Approximate values from a learned model for possibly hypothetical materials

At the ML-DD-r2SCANH with spin-orbit coupling level, CdHg3Sb2Te5Se2 (P42/mnm) shows a predicted bandgap of 0.66 eV. At the ML-GW (G0W0 from r2SCAN) level, AlSi3C3N (Pm) shows a predicted bandgap of 3.92 eV.